Rough figures, taken from calculations and perturbed at random

compound & space group & case & method & remark & result \\
\hline
4H-SiC & P6₃mc, no. 186 & hydrogen–oxygen complex (Hᵢ–O_C) & approximate hybrid DFT (HSE06) & - & binding energy for (O_C-Hᵢ)⁺ formed from O_C²⁺ + Hᵢ⁻ (positive means attraction) 1.96 eV \\
monoclinic HfZrO₄ & Pc, no. 7 & aluminum–aluminum complex (Al_Hf–Al_Hf), long-range-ordered alloy & approximate hybrid DFT (HSE06) & the host may rearrange around Al_Hf–Al_Hf(0) & binding energy for neutral defects (positive means attraction) 1.61 eV \\
polar orthorhombic HfO₂ & Pca2₁, no. 29 & hafnium-site indium & approximate hybrid DFT (HSE06) & some electrons of In_Hf(-3) may be the host's own; the host may rearrange around In_Hf(-3) & (−/3−) defect level below the bottom of the conduction band -0.36 eV \\
sapphire (Al₂O₃) & - & zinc–lanthanum complex (Zn_Al–La_Al) & approximate hybrid DFT (HSE06) & - & binding energy for (La_Al-Zn_Al)⁻ formed from La_Al⁰ + Zn_Al⁻ (positive means attraction) -0.37 eV \\
alpha-quartz SiO₂ & - & carbon–arsenic complex (C_Si–As_Si) & approximate hybrid DFT (HSE06) & the host may rearrange around As_Si–C_Si(-1) & (+/−) defect level above the top of the valence band 3.81 eV \\
GaN & - & fluorine–calcium complex (Fᵢ–Ca_Ga) & approximate hybrid DFT (HSE06) & Ca_Ga–F_i(0) can rearrange into a lower defect; Ca_Ga–F_i can rearrange into a lower defect & acceptor ionization energy (0/−) 0.96 eV \\
hexagonal BN & - & magnesium–carbon complex (Mg_B–C_N) & approximate hybrid DFT (HSE06) & C_N–Mg_B(-1) has rearranged away from the named sites & binding energy for (C_N-Mg_B)⁻ formed from C_N⁰ + Mg_B⁻ (positive means attraction) 0.82 eV \\
monoclinic ZrO₂ & P2₁/c, no. 14 & magnesium–aluminum complex (Mg_Zr–Al_Zr) & approximate hybrid DFT (HSE06) & the host may rearrange around Al_Zr–Mg_Zr(+2); the host may rearrange around Al_Zr–Mg_Zr(+1) & (2+/+) defect level above the top of the valence band 0.55 eV \\
2H-WSe₂ & - & hydrogen–phosphorus complex (Hᵢ–P_Se) & approximate hybrid DFT (HSE06) & - & binding energy for neutral defects (positive means attraction) 2.26 eV \\
beta-Ga₂O₃ & C2/m, no. 12 & iron–carbon complex (Fe_Ga–C_O) & approximate hybrid DFT (HSE06) & the host may rearrange around C_O–Fe_Ga(+6); C_O–Fe_Ga(+6) may not be converged; the host may rearrange around C_O–Fe_Ga(+5); C_O–Fe_Ga(+5) may not be converged & (6+/5+) defect level above the top of the valence band 1.81 eV \\
AlN & - & lithium–lithium complex (Li_Al–Li_Al) & approximate hybrid DFT (HSE06) & Li_Al–Li_Al can rearrange into a lower defect & (2−/3−) defect level above the top of the valence band 1.75 eV \\
anatase TiO2 & I41/amd & Mg on Ti's site next to interstitial H & approximate hybrid DFT (HSE06) & - & binding energy for n-type limit, E_F = E_c (positive means attraction) 0.09 eV \\
CuAu-I ordered InGaAs₂ & P4̄m2, no. 115 & tin–sulfur complex (Sn_In–S_As), long-range-ordered alloy & approximate hybrid DFT (HSE06) & - & binding energy for neutral defects (positive means attraction) 0.26 eV \\
CdTe & - & silicon hopping between interstitial positions, +2 charge state & approximate hybrid DFT (HSE06) & - & energy barrier for three-dimensional migration 0.68 eV \\
monoclinic InGaZnO₄ & P2/m, no. 10 & oxygen–tin complex (Oᵢ–Sn_In), long-range-ordered alloy & approximate hybrid DFT (HSE06) & Sn_In–O_i(-1) is lower with its parts further apart & binding energy for (Sn_In-Oᵢ)⁻ formed from Sn_In⁺ + Oᵢ²⁻ (positive means attraction) 0.22 eV \\
Si & - & fluorine–gallium complex (Fᵢ–Ga_Si) & approximate hybrid DFT (HSE06) & - & binding energy for (Ga_Si-Fᵢ)⁰ formed from Ga_Si⁻ + Fᵢ⁺ (positive means attraction) 0.77 eV \\
zinc-blende ZnS & F4̄3m, no. 216 & hydrogen hopping between interstitial positions, +1 charge state & approximate DFT (r2SCAN) & - & energy barrier for three-dimensional migration 1.25 eV \\
BeO & P63mc & Pd migration by the interstitial mechanism, wurtzite, charge +2 & approximate hybrid DFT (HSE06) & - & energy barrier for three-dimensional migration 1.14 eV \\
A-La₂O₃ & - & vacancy–strontium complex (V_O–Sr_La) & approximate hybrid DFT (HSE06) & - & binding energy for neutral defects (positive means attraction) 3.38 eV \\
bixbyite In₂O₃ & - & nitrogen–gallium complex (N_O–Ga_In) & approximate hybrid DFT (HSE06) & - & binding energy for (Ga_In-N_O)⁻ formed from Ga_In⁰ + N_O⁻ (positive means attraction) -0.03 eV \\
2H-MoS2 & P63/mmc & N on S's site next to a vacancy of S & approximate hybrid DFT (HSE06) & - & binding energy for (N_S-V_S)⁻ formed from N_S⁻ + V_S⁰ (positive means attraction) 0.75 eV \\
rhombohedral LiTaO₃ & R3c, no. 161 & oxygen-vacancy-assisted migration of oxygen-site chlorine, +3 charge state & approximate hybrid DFT (HSE06) & The guest and the vacancy have formal charges of one sign, so they may repel, and be kept together only by the definition & migration barrier in the (0 0 1) plane 1.33 eV \\
ZnTe & - & tellurium-vacancy-assisted migration of tellurium-site phosphorus, -1 charge state & approximate hybrid DFT (HSE06) & - & energy barrier for three-dimensional migration 2.25 eV \\